Surrogate-model predictions

Q: What does ML-predicted r²SCAN+rVV10 give for the CrB (010)/KErTe2 (0001) interface (remark: this method failed a lab check: work of separation)?
A: The separation work is 0.48 J/m^2.

Task: estimate the ML-predicted r²SCAN+rVV10 result for C2/m Ni3Sn4(001) on P-4m2 InGaAs2(112) [zincblende (110)] (remark: this method failed a lab check: work of separation).
Answer: separation work 1.19 J/m^2

Task: estimate the ML-predicted r²SCAN+rVV10 result for the Zr2Se (100)/Nb (110) interface.
Answer: separation work 2.89 J/m^2

Q: What does ML-predicted r²SCAN+rVV10 give for Pm-3m TbHg(110) on Fddd RuAl2(101) (remark: this method failed a lab check: work of separation)?
A: The separation work is 2.47 J/m^2.

Q: What does ML-predicted r²SCAN+rVV10 give for the MgI2 (0001)/LiCl (100) interface?
A: The separation work is 0.21 J/m^2.

Task: estimate the ML-predicted r²SCAN+rVV10 result for P63mc PbI2(0001) on P4/nmm AgLaOS(001).
Answer: separation work 0.45 J/m^2

Q: What does ML-predicted r²SCAN+rVV10 give for the CoSn (10-10)/HoHg (100) interface?
A: The separation work is 3.12 J/m^2.

Task: estimate the ML-predicted r²SCAN+rVV10 result for Pt (111) in contact with Si-terminated RuSi (111) (remark: this method has passed no lab check, and failed one on pairs that react).
Answer: ideal work of separation (W_sep) 4.33 J/m^2

Q: What does ML-predicted r²SCAN+rVV10 give for the TaN (10-10) (P-62m)/NaAlF4 (010) interface (remark: this method failed a lab check: work of separation)?
A: The separation work is 0.92 J/m^2.

Q: What does ML-predicted r²SCAN+rVV10 give for the NdPt2 (100)/Be (10-10) interface?
A: The separation work is 3.25 J/m^2.

Task: estimate the ML-predicted r²SCAN+rVV10 result for the NbIr (110)/Ag (111) interface.
Answer: separation work 3 J/m^2

Q: What does ML-predicted r²SCAN+rVV10 give for the Mo3B2 (201)/V (100) interface?
A: The separation work is 4.73 J/m^2.